These calculated values have been blurred a little, so none is exact.

The table lists the approximate DFT-HSE06 metastable (2-/-) defect level below the bottom of the conduction band for the vacancy–hydrogen complex (V(Si)–H(i)) in beta-Si3N4 (P6_3/m) (remark: the host may rearrange around v_Si–H_i(-1)) as 3.5 eV.
Next is the vacancy–vacancy complex (VN–VSi) in β-Si3N4 (P6_3/m), where approximate DFT-HSE06 puts the metastable (3-/2-) defect level below the bottom of the conduction band at about 3.13 eV.
Result for the aluminum–nitrogen complex (AlSi–NO) in zircon-type ZrSiO4, approximate DFT-HSE06 level, metastable (-/0) defect level below the bottom of the conduction band: 4.04 eV.
For reference, the approximate DFT-HSE06 metastable (3+/4+) defect level below the bottom of the conduction band for the carbon–silicon complex (CO–SiHf) in ordered Hf0.5Zr0.5O2 (Pc, an ordered alloy) is about 2.40 eV.
Checked the approximate DFT-HSE06 metastable (+/2+) defect level below the bottom of the conduction band for the zinc–vacancy complex (ZnGa–VSb) in zincblende GaSb (F-43m) and got 0.87 eV.
Note that the approximate DFT-HSE06 metastable (+/2+) defect level below the bottom of the conduction band for the nitrogen–zinc complex (NO–ZnGa) in ZnGaInO4 (P2/m, an ordered alloy) (remark: the host may rearrange around N_O–Zn_Ga(+2)) is 1.4 eV.
